Machine-learning estimates, not calculations

crystal	functional	remark	work of separation W_sep [J/m^2]
hexagonal Ti(0001) grown on B2 HoMg(100)	ML-predicted r2SCAN+rVV10	-	2.81
bcc Na(100) grown on tetragonal Ti₅Si₄(001)	ML-predicted r2SCAN+rVV10	-	1.23
cubic Mo₃Si(111) grown on hexagonal Re(0001)	ML-predicted r2SCAN+rVV10	-	4.74
tetragonal Sn(101) grown on WC-type ZrTe(101̄0)	ML-predicted r2SCAN+rVV10	-	0.54
Re(0001)/N-ended Ta₂N(112̄1)	ML-predicted r2SCAN+rVV10	this method has passed no lab check, and failed one on pairs that react	3.58
trigonal CaZn₂P₂(101̄1) grown on rhombohedral RbNdSe₂(101̄4)	ML-predicted r2SCAN+rVV10	-	0.51
orthorhombic PdGe(111) grown on fcc Al(110)	ML-predicted r2SCAN+rVV10	-	2.48
Fm-3m SnF3(100) on Fd-3m Si(100)	ML-predicted r2SCAN+rVV10	-	0.96
bcc Mo(100) grown on tetragonal BaTiO₃(100)	ML-predicted r2SCAN+rVV10	this method failed a lab check: work of separation	2.69
orthorhombic OsAs₂(101) grown on cubic GeTe(110)	ML-predicted r2SCAN+rVV10	-	1.3
rock-salt PaAs(100) grown on tetragonal BaS₃(100)	ML-predicted r2SCAN+rVV10	this method failed a lab check: work of separation	1.9
rock-salt TbAs(100) grown on rhombohedral AgInO₂(011̄2)	ML-predicted r2SCAN+rVV10	this method failed a lab check: work of separation	1.23